Surrogate-model predictions

CuAu3(111) on LaB6(111) by surrogate r2SCAN+rVV10 -> work of separation 2.04 J/m^2